Machine-learning estimates, not calculations

Formula & Method & Remark & Result \\
\hline
P4/mmm TiAl(110) on Fm-3m Pb(111) & ML-r²SCAN+rVV10 & - & ideal work of separation (W_sep) 1.7 J m-2 \\
hexagonal Mg(10-10) with an orthorhombic IrSi(010) overlayer & ML-r²SCAN+rVV10 & - & ideal work of separation (W_sep) 2.9 J m-2 \\
Fm-3m Cu(100) on I4/mmm Pt2Si(101) & ML-r²SCAN+rVV10 & - & ideal work of separation (W_sep) 2.9 J m-2 \\
hexagonal Ru(0001) with a hexagonal Ni3N(0001) overlayer & ML-r²SCAN+rVV10 & - & ideal work of separation (W_sep) 5.3 J m-2 \\
TiO2(101) (P42/mnm) with a fcc Pb(111) overlayer & ML-r²SCAN+rVV10 & this method failed a lab check: work of separation & ideal work of separation (W_sep) 0.5 J m-2 \\
orthorhombic NiFe2O4(100) [spinel (110)] with a tetragonal Ta2Si(101) overlayer & ML-r²SCAN+rVV10 & this method failed a lab check: work of separation & ideal work of separation (W_sep) 2.9 J m-2 \\
orthorhombic TiGe2(001) with a cubic ScS(100) overlayer & ML-r²SCAN+rVV10 & - & ideal work of separation (W_sep) 1.5 J m-2 \\
Fm-3m Co2MnSi(110) on Fm-3m PtSn2(111) & ML-r²SCAN+rVV10 & - & ideal work of separation (W_sep) 2.1 J m-2 \\
orthorhombic Ag3Sn(100) with a tetragonal Sn(100) overlayer & ML-r²SCAN+rVV10 & - & ideal work of separation (W_sep) 1.3 J m-2 \\
C49 ZrSi2(001) with a hcp Os(10-10) overlayer & ML-r²SCAN+rVV10 & - & ideal work of separation (W_sep) 4.4 J m-2 \\
trigonal PtSe2(0001) with an orthorhombic TiGe2(001) overlayer & ML-r²SCAN+rVV10 & - & ideal work of separation (W_sep) 0.8 J m-2 \\
cubic MgSe(100) with a hexagonal TiB2(10-12) overlayer & ML-r²SCAN+rVV10 & this method failed a lab check: work of separation & ideal work of separation (W_sep) 1.5 J m-2 \\
AgMg(110) on TiAl-ended Ti3AlN(111) (antiperovskite structure) & ML-r²SCAN+rVV10 & this method has passed no lab check, and failed one on pairs that react & separation work 2.6 J m-2 \\
Pm-3m ScPt(110) on P-4m2 AlInAs2(112) [zincblende (110)] & ML-r²SCAN+rVV10 & this method failed a lab check: work of separation & ideal work of separation (W_sep) 1.8 J m-2 \\
trigonal PtS2(0001) with a hexagonal Be(0001) overlayer & ML-r²SCAN+rVV10 & this method failed a lab check: work of separation & ideal work of separation (W_sep) 0.7 J m-2 \\
Im-3m V(110) on P6222 NbGe2(10-10) & ML-r²SCAN+rVV10 & - & ideal work of separation (W_sep) 4 J m-2 \\
tetragonal W5Si3(101) with a bcc V(110) overlayer & ML-r²SCAN+rVV10 & - & ideal work of separation (W_sep) 5.1 J m-2 \\
rhombohedral TlBiS2(10-14) with a rhombohedral As(0001) overlayer & ML-r²SCAN+rVV10 & this method failed a lab check: work of separation & ideal work of separation (W_sep) 0.4 J m-2 \\
Al(001) on an A-type sesquioxide-type La2O3(0001) substrate & ML-r²SCAN+rVV10 & this method failed a lab check: a work of adhesion's change between two substrates & separation work 1.1 J m-2 \\
antifluorite K2S(110) with a cubic ZrB12(110) overlayer & ML-r²SCAN+rVV10 & this method failed a lab check: work of separation & ideal work of separation (W_sep) 1.6 J m-2 \\
C2221 BaNb2O6(010) on F-43m AlSb(110) & ML-r²SCAN+rVV10 & - & ideal work of separation (W_sep) 1 J m-2 \\
Pbam Ru5Si3(010) on Im-3m K(100) & ML-r²SCAN+rVV10 & - & ideal work of separation (W_sep) 1.3 J m-2 \\
P63/mcm Hf5Ge3(10-10) on Fddd Ag2SO4(011) & ML-r²SCAN+rVV10 & this method failed a lab check: work of separation & ideal work of separation (W_sep) 2.8 J m-2 \\
La(001) on a rock salt-type NbN(001) substrate & ML-r²SCAN+rVV10 & this method has passed no lab check, and failed one on pairs that react & separation work 2 J m-2 \\